Surrogate-model predictions

cubic BN, C_N-Fe_B pair; ML-predicted HSE06; binding energy of the +1 complex: 1.9 eV
monoclinic HfO2, La_Hf-Si_O complex; ML-HSE06 (remark: shallow levels aren't counted); E(+3/+1) − E_VBM: 2.87 eV
wurtzite AlN, extra, interstitial C atom beside an As atom occupying an Al site; ML-estimated HSE06; binding energy (positive if they attract) (Fermi level at the conduction band's bottom): 0.51 eV
zinc-blende InP, Mo substituting for In beside substitutional C on the P sublattice; surrogate HSE06 (remark: shallow levels aren't counted); transition level above valence band (+2/+1): 0.55 eV
ZrO2, +4 state of diffusing Ge interstitials, tetragonal; estimated r2SCAN; migration enthalpy: 2.52 eV
c-Si, B at a Si site next to a Li interstitial; ML-predicted HSE06; binding energy with pair and constituents neutral: 1.48 eV
4H-SiC (space group P63mc), complex of the Sb-on-Si substitution and Fe at an interstitial site at nearest-neighbour separation; surrogate HSE06 (remark: shallow levels aren't counted); +1/0 ionization level above the VBM: 3.13 eV
Ga2O3 (space group C2/m), P migration by the interstitial mechanism, β-phase, charge -1; estimated r2SCAN; migration barrier: 0.88 eV
sapphire (Al2O3), Mn_i-O_i complex; ML-estimated HSE06 (remark: shallow levels aren't counted); transition level for -1/-2 relative to the VBM: 6.51 eV
bixbyite In2O3, P on the O sublattice immediately neighbouring the Fe_i defect; ML-predicted HSE06 (remark: shallow levels aren't counted); transition level above valence band (+3/+2): 1.29 eV
alpha-quartz O2Si, vanadium interstitial complexed with a substitutional nitrogen impurity at the oxygen site; ML-HSE06 (remark: shallow levels aren't counted); E(-1/-2) - E_VBM: 7.74 eV
GaN, defect pair of P incorporated on the Ga sublattice and the vanadium interstitial; estimated HSE06; complex binding energy (p-type limit, E_F = E_v, isolated defects minus complex): -2.17 eV
HfZrO4 (space group Pc), Sb-on-Zr substitution and an extra Cu atom between lattice sites side by side, an ordered alloy; ML-estimated HSE06; defect-pair binding energy for Sb_Zr(-1) + Cu_i(+1) → Sb_Zr–Cu_i(0): 0.55 eV
hexagonal La2O3 (space group P-3m1), single Cl atom replacing O and Sn at a site normally held by La side by side; ML-HSE06; binding energy (positive if they attract) (Cl_O(+1) + Sn_La(-1) → Cl_O–Sn_La(0)): 0.75 eV
beta-Si3N4 (space group P63/m), substitutional C on the N site and Sb at a site normally held by Si on neighbouring sites; ML-estimated HSE06; complex binding energy for total charge -2: -0.27 eV
crystalline InGaZnO4, with Ga and Zn ordered in rows, Re on Zn's site next to interstitial F; ML-estimated HSE06; energy gain upon Re_Zn(+1) + F_i(-1) → Re_Zn–F_i(0): 0.65 eV
zinc-blende ZnS (space group F-43m), nearest-neighbor pair of an extra, interstitial fluorine atom and zirconium substituting for zinc; estimated HSE06; binding energy (positive if they attract) (Fermi level at the conduction band's bottom): 0.47 eV
bulk 2H-MoS2, In substituting for Mo and the Cl-on-S substitution on neighbouring sites; estimated HSE06; binding energy when E_F lies at the conduction band's bottom: 0.81 eV
AlAs, Nb_Al-V_Al pair in charge state -1, zinc-blende; estimated r2SCAN; long-range migration barrier: 1.99 eV
wurtzite ZnO (space group P63mc), substitutional carbon on the oxygen sublattice paired with a fluorine atom occupying an oxygen site; surrogate HSE06; binding energy (positive if they attract) (C_O(+4) + F_O(+1) → C_O–F_O(+5)): -1.47 eV
Si2N2O (space group Cmc21), F substituting for O in the first coordination shell of one Zn atom in place of a host Si atom; ML-predicted HSE06; binding energy for F_O(+1) + Zn_Si(-2) → F_O–Zn_Si(-1): 2.91 eV
2H-WS2 (space group P63/mmc), single S vacancy as a nearest neighbour of Mg occupying one W site; ML-HSE06; binding energy (Fermi level at the conduction band's bottom): 0.2 eV
zircon, ZrSiO4, diffusing Pt interstitials in the +1 charge state; ML-r2SCAN; migration barrier: 0.64 eV
cubic ZnSe, B-on-Zn substitution adjacent to F occupying one Se site; ML-HSE06; binding energy (positive if they attract) (between neutral defects): 1.38 eV
2H-WSe2 (space group P63/mmc), Si_Se-Cu_i pair; ML-predicted HSE06; neutral binding energy: 1.58 eV
CoSi2 (space group Fm-3m), Hf_Co–V_Co pair, fluorite-type; estimated r2SCAN; long-range migration barrier: 2.7 eV
GeO2, +1 state of diffusing Cr interstitials, α-quartz; ML-predicted r2SCAN; activation energy for migration: 0.37 eV
C (space group Fd-3m), complex of a N atom occupying a C site and a N_i interstitial; surrogate HSE06; stabilization energy of the pair in N_C(+1) + N_i(0) → N_C–N_i(+1): 1.79 eV
Mo, Be_Mo–V_Mo pair, bcc; ML-r2SCAN; hopping barrier for long-range diffusion: 1.31 eV
diamond-cubic Ge (space group Fd-3m), interstitial Fe next to Sb at a site normally held by Ge; ML-estimated HSE06 (remark: shallow levels aren't counted); depth of the +2/+1 level below the CBM: 0.57 eV
wurtzite BeO, Zr(Be) diffusing via V(Be) carrying total charge 0; ML-estimated r2SCAN; hopping barrier for long-range diffusion: 2.47 eV
ZnTe (space group F-43m), interstitial Hf diffusion, zinc-blende, charge +1; ML-r2SCAN; hopping barrier for long-range diffusion: 1.53 eV